Estimates only: a machine-learned model predicted what each named method would give, and no value below is a calculation or measurement. Some random noise has been added.

The ML-predicted r²SCAN functional places the segregation energy (minimum dopant energy over interface sites minus its energy within the semiconductor) for the Zr<sub>5</sub>Si<sub>3</sub>/Si (111) interface with the Ni_i defect (remark: an idealized interface) at -1.6 eV.
For substitutional Mg placed at the Zr<sub>0.6</sub>Tm<sub>0.4</sub>O<sub>1.54</sub>N<sub>0.17</sub>-on-Si (001) interface (remark: an idealized interface; a learned potential made the glass), the ML-predicted r²SCAN segregation energy (minimum dopant energy over interface sites minus its energy within the semiconductor) is -6.4 eV.
Going by ML-predicted r²SCAN, the interface segregation energy (referenced to the dopant inside the semiconductor, negative if the best interface site attracts it) for the Li interstitial at the plane of contact between ErSi and Ge (001) (remark: an idealized interface) should be -0.4 eV.
The segregation energy per dopant atom obtained with ML-predicted r²SCAN for a substitutional Ga atom at an interface site in the TiAl<sub>2</sub>/Si (001) stack (remark: an idealized interface) is -1.14 eV.
Modelling the O_i defect in the interfacial region of Al<sub>0.6</sub>Si<sub>0.4</sub>O<sub>1.7</sub>/Si (001) (remark: an idealized interface; a learned potential made the glass) with ML-predicted r²SCAN, one finds that the dopant segregation energy (best interface site relative to the semiconductor interior, negative if the interface is preferred) is -1.1 eV.
We consider an interstitial Pd atom at the buried interface of LuSi-covered SiGe (001) (remark: an idealized interface), for which the ML-predicted r²SCAN segregation energy per atom (most stable interface position minus a position inside the semiconductor) is -1.1 eV.
Within the ML-predicted r²SCAN approximation, the segregation energy per atom (most stable interface position minus a position inside the semiconductor) for an interstitial Au atom at the interface of Al<sub>0.6</sub>Ti<sub>0.4</sub>O<sub>1.7</sub> on Si (001) (remark: an idealized interface; a learned potential made the glass) takes the value about -2.1 eV.
Q: What is the ML-predicted r²SCAN dopant segregation energy for an interstitial Sc atom at an interface site in the Sn/Si (111) stack (remark: an idealized interface)? A: -2.05 eV.
For one Cr atom in an interstitial position in the interfacial region of Pd<sub>3</sub>B/Si (001) (remark: an idealized interface), we find the ML-predicted r²SCAN bulk-to-interface transfer energy (dopant energy at the best interface site minus that in the semiconductor) to be about -2.0 eV.
The table lists the ML-predicted r²SCAN interfacial dopant segregation energy for Ru at an interstitial site at the Ir/Si (111) interface (remark: an idealized interface) as -1.5 eV.
If you need the segregation energy (minimum dopant energy over interface sites minus its energy within the semiconductor) for one Nb atom in an interstitial position at the boundary between Si (111) and a film of LaB<sub>6</sub> (remark: an idealized interface), ML-predicted r²SCAN gives -1.1 eV.
